Formula; Symmetry; Theory; ħω_p (intraband, unscreened) [eV]
CrIr₃V; P-1; ML-r2SCAN; 2.88
AgAuPtSr; F-43m; ML-r2SCAN; 5.09
CuNbNi₆; P4/mmm; ML-r2SCAN; 3.26
ErLa₅O₇RuSi₃Y; P6₃mc; ML-r2SCAN; 1.75
Ca₂Ir₂Sc₃; C2/m; ML-r2SCAN; 2.37
Hf₂Mo₃Si₄; P-3m1; ML-r2SCAN; 3.04
CaGe₂Sr₂Zn₂; Immm; ML-r2SCAN; 2.16
Os₅PtSc₄; P4/mmm; ML-r2SCAN; 5.88
Mn₄Ni₃PdSi₈Y₃; C2/m; ML-r2SCAN; 1.99
N₃Te₂; I4/mmm; ML-r²SCAN+rVV10; 3.80
Sc2RuCoC; P4/mmm; ML-r2SCAN; 3.51
Nd3PtSn3Cu2; P-62m; ML-r2SCAN; 2.68